Ca2Hf3Sc10Co6Bi4P (space group P4mm)
functional: ML-DFT-r2SCAN
magnetisation: 0.016 T